At the ML-r2SCAN+rVV10 with HSE06 band edges level, the LaTe(100)/cubic GaN(100) interface (remark: this method failed a lab check) shows an electron barrier of 0.9 eV. At the ML-r2SCAN+rVV10 with HSE06 band edges level, the MoP(10-10)/RbCl(100) interface (remark: this method failed a lab check) shows an electron barrier of 4.4 eV. According to ML-r2SCAN+rVV10 with HSE06 band edges, the tetragonal MoO2(100)/BaSe3(100) interface (remark: this method failed a lab check) has an electron barrier of 1.1 eV. At the ML-r2SCAN+rVV10 with HSE06 band edges level, the Mo2N(101)/GeS(100) interface (remark: this method failed a lab check) shows an electron barrier of 0.6 eV. According to ML-r2SCAN+rVV10 with HSE06 band edges, Pm-3m TbMg(100) on R-3 CrI3(0001) (remark: this method failed a lab check; 4f levels left out) has an electron barrier of 0.5 eV. According to ML-r2SCAN+rVV10 with HSE06 band edges, the Pt2Si(100)/BaHCl(001) interface (remark: this method failed a lab check) has an electron barrier of 2.6 eV. According to ML-r2SCAN+rVV10 with HSE06 band edges, Pm-3n V3Sb(100) on Pbca ZnSb(100) (remark: this method failed a lab check) has an electron barrier of 0.6 eV. At the ML-r2SCAN+rVV10 with HSE06 band edges level, the hexagonal NbN(10-10)/ScAlN2(110) [wurtzite (10-10)] interface (remark: this method failed a lab check) shows an electron barrier of 2.5 eV.